compound, theory, remark, effective work function [eV]
"Hf3Zr/a-ZrO2 interface, with 2 O/nm² at the interface", ML-r2SCAN, a learned potential made the glass; this method failed a lab check, 3.60
Ti3Co on amorphous HfO2, ML-r2SCAN, a learned potential made the glass; this method failed a lab check, 3.54
Au3Cu/a-ZrO2 interface, ML-r2SCAN, a learned potential made the glass; this method failed a lab check, 4.61
largely disordered Au3Cr on amorphous Al2O3 with 2 O/nm² between them, ML-r2SCAN, a learned potential made the glass; this method failed a lab check, 5.35
PtSr/a-SiO2 interface, ML-r2SCAN, a learned potential made the glass; this method failed a lab check, 2.94
"crystalline Ta3Mo/a-HfO2 interface, with 4.5 O/nm² at the interface", ML-r2SCAN, a learned potential made the glass; this method failed a lab check, 3.90
largely disordered PbTi on amorphous Al2O3 with 7 O/nm² between them, ML-r2SCAN, a learned potential made the glass; this method failed a lab check, 4.42
Re3Ir on amorphous HfO2, ML-r2SCAN, a learned potential made the glass; this method failed a lab check, 4.27
Nb3Ni/a-Al2O3 interface, ML-r2SCAN, a learned potential made the glass; this method failed a lab check, 3.93
TcLu on amorphous HfSiO4, ML-r2SCAN, a learned potential made the glass; this method failed a lab check, 3.78
Si3W/a-HfO2 interface, ML-r2SCAN, a learned potential made the glass; this method failed a lab check, 3.85
crystalline Ta3VN4 on amorphous Al2O3 with 2 O/nm² between them, ML-r2SCAN, a learned potential made the glass; this method failed a lab check, 4.86